Estimates from a network trained on simulations for real and hypothetical materials (not calculations).

Formula  Symmetry  System  Method  Remark  Result
ordered Li2TiZn0.5Cd0.5O4  P-1  -  ML-r2SCAN  -  static dielectric constant 24.1
Nb2Ir intermetallic  Cmcm  (010) surface plane  ML-r2SCAN  -  surface energy 2.52 J/m²
ZrOs on ZnSe(110)  -  -  ML-r2SCAN  -  interface energy 0.45 J/m²
bismuth platinum oxide Bi4PtO7  C2/m  -  ML-r2SCAN  -  formation energy -1.08 eV per atom
KLiWO4·H2O  Pbca  neutral H vacancy, H-rich  ML-r2SCAN  -  formation energy 3.27 eV
O5 Si1 V2  Fddd  Si vacancy diffusion, ion charge: 3, path: the easiest  ML-r2SCAN on a learned potential's paths  -  migration barrier 2.17 eV
lithium tungsten oxide Li4WO5  P-1  -  ML-PBEsol  -  bulk modulus 86 GPa
YZr2 intermetallic  P6/mmm  -  ML-r2SCAN  -  bulk modulus 71 GPa
titanium oxide TiO5  Cmcm  -  ML-r2SCAN+D4  -  bulk modulus 54 GPa
HgAl2SiO6  P21/c  -  ML-r2SCAN  -  electron effective mass 0.49 electron masses
lithium chromium manganese sulfide LiCrMnS4  Imma  -  ML-HSE06  -  estimated band gap 0.97 eV
VIr3 on top of β-Ga2O3(100)  -  -  ML-r2SCAN  -  interface energy 2.45 J/m²
potassium strontium niobium oxide K2SrNb2O7  I4/mmm  (101) surface plane, from the bulk band edges  ML-HSE06  -  ionization energy 5.63 eV
C6 Cl2 K1 Li2 N1 O3  P-1  interstitial K diffusion, ion charge: 1, path: the easiest  ML-HSE06 on a learned potential's paths  -  migration barrier 0.41 eV
aluminum tantalum chloride AlTaCl8  P21  -  ML-r2SCAN+rVV10  -  formation energy -1.70 eV per atom
InAs/Al0.625Ga0.375As0.125Sb0.875 on AlP(001)  -  -  ML-HSE06 with spin–orbit coupling  this method failed a lab check  electron barrier from the first layer into the second 0.46 eV